Machine-learning estimates, not calculations

estimated DFT-HSE06 predicts that Mg substituting for C complexed with Pt substituting for Si in 3C-SiC [F-43m] has a binding energy (positive if they attract) (Mg_C(+1) + Pt_Si(0) → Mg_C–Pt_Si(+1)) of 2.52 eV.

ML-predicted DFT-HSE06 predicts that C substituting for O complexed with vanadium at an interstitial site in m-HfO2 (remark: shallow levels aren't counted) has a transition level below conduction band (0/-1) of 1.81 eV.